Machine-learning estimates, not calculations

{"formula": "h-BN", "sg": "P63/mmc", "case": "nearest-neighbor pair of a missing boron atom and fluorine substituting for nitrogen", "xc": "estimated HSE06", "pair binding energy for a Fermi level at the valence band's top [eV]": 3.37}
{"formula": "In0.5Ga0.5As, with In and Ga in alternate (001) planes (the real alloy is mostly random)", "case": "Be_Ga-Ca_Ga pair", "xc": "ML-predicted HSE06", "complex binding energy, Be_Ga(-1) + Ca_Ga(-1) → Be_Ga–Ca_Ga(-2) [eV]": -0.17}
{"formula": "2H-WSe2", "sg": "P63/mmc", "case": "substitutional C on the Se site as a nearest neighbour of a single C atom replacing Se", "xc": "surrogate HSE06", "remark": "shallow levels aren't counted", "0/-1 level relative to the VBM [eV]": 0.81}
{"formula": "α-Al2O3", "case": "magnesium on the aluminum site beside a Li_Al substitution", "xc": "estimated HSE06", "fixed-charge binding energy for Li_Al(+1) + Mg_Al(+1) → Li_Al–Mg_Al(+2) [eV]": 0.56}
{"formula": "4H-SiC", "case": "nearest-neighbor pair of an extra, interstitial chlorine atom and silicon in place of one carbon atom", "xc": "ML-HSE06", "remark": "shallow levels aren't counted", "position of the +2/+1 level above the VBM [eV]": 0.38}
{"formula": "rutile TiO2", "sg": "P42/mnm", "case": "Cu in place of one Ti atom paired with a F_i interstitial", "xc": "surrogate HSE06", "binding energy (positive if they attract) (between neutral defects) [eV]": 0.78}
{"formula": "AlN", "sg": "P63mc", "case": "Hf_int, q = +2, wurtzite", "xc": "surrogate r2SCAN", "activation energy for migration [eV]": 1.95}
{"formula": "Pt", "sg": "Fm-3m", "case": "vanadium migration by the vacancy mechanism, fcc, on Pt's site, paired with a vacancy of Pt", "xc": "estimated DFT-r2SCAN", "migration barrier [eV]": 1.2}
{"formula": "cubic GaAs", "case": "extra, interstitial lithium atom beside a fluorine interstitial", "xc": "ML-predicted HSE06", "binding energy, neutral complex from neutral partners [eV]": 1.79}
{"formula": "HfZrO4", "sg": "Pc", "case": "Al on Zr's site next to W on Zr's site, an ordered alloy", "xc": "ML-predicted HSE06", "remark": "shallow levels aren't counted", "transition level below conduction band (-2/-4) [eV]": 0.45}
{"formula": "germanium", "case": "N substituting for Ge and one Ni atom in an interstitial position side by side", "xc": "surrogate HSE06", "remark": "shallow levels aren't counted", "+1/-1 level, VBM-referenced [eV]": 0.15}
{"formula": "monoclinic ZrO2", "sg": "P21/c", "case": "extra, interstitial H atom beside substitutional I on the O sublattice", "xc": "ML-predicted HSE06", "equilibrium binding energy at mid-gap [eV]": 0.12}
{"formula": "molybdenite (MoS2)", "sg": "P63/mmc", "case": "N on S's site next to Na on Mo's site", "xc": "surrogate HSE06", "remark": "shallow levels aren't counted", "(0/-1) level measured from the valence band maximum [eV]": 0.24}
{"formula": "monoclinic HfO2", "case": "Ca in place of one Hf atom paired with a Na_i interstitial", "xc": "estimated HSE06", "remark": "shallow levels aren't counted", "transition level above valence band (+1/-1) [eV]": 0.96}
{"formula": "α-quartz SiO2", "case": "substitutional Ga on the Si sublattice paired with Sc at a Si site", "xc": "ML-HSE06", "binding energy, neutral complex from neutral partners [eV]": 0.8}
{"formula": "hexagonal La2O3", "case": "As_O-Sn_La complex", "xc": "ML-predicted HSE06", "binding energy in the neutral charge state [eV]": 3.07}
{"formula": "zinc-blende ZnTe", "case": "vacancy-mediated Hf_Zn (V_Zn partner) in charge state -2", "xc": "surrogate HSE06", "activation energy for migration [eV]": 1.6}
{"formula": "rhombohedral LaAlO3", "case": "nearest-neighbor pair of O at an Al site and substitutional Ge on the La sublattice", "xc": "ML-predicted HSE06", "energy released by the reaction Ge_La(-1) + O_Al(-3) → Ge_La–O_Al(-4) [eV]": 0.82}
{"formula": "InGaZnO4", "sg": "P2/m", "case": "1NN complex of a single Zn interstitial with the Mn_Ga substitutional defect, an ordered alloy", "xc": "ML-HSE06", "pair binding energy for a Fermi level at mid-gap [eV]": 0.52}
{"formula": "rutile SnO2", "case": "Al on Sn's site next to Fe on Sn's site", "xc": "ML-HSE06", "binding energy at E_F = the valence band's top [eV]": 0.11}
{"formula": "zinc-blende InP", "case": "nearest-neighbor pair of a Ga_P substitution and As on the In site", "xc": "estimated HSE06", "remark": "shallow levels aren't counted", "+1/0 ionization level above the VBM [eV]": 0.43}
{"formula": "Sc2O3", "case": "vacancy-mediated B_Sc (V_Sc partner), q = -3, bixbyite", "xc": "ML-HSE06", "migration enthalpy [eV]": 2.17}
{"formula": "bulk 2H-WS2", "case": "Cl_S-Y_W pair", "xc": "estimated HSE06", "Fermi-level-dependent binding energy at the valence band's top [eV]": 1}
{"formula": "Si", "case": "defect pair of a substitutional Bi dopant and the vanadium interstitial", "xc": "estimated DFT-HSE06", "remark": "shallow levels aren't counted", "ε(0/+) − Ev [eV]": 0.81}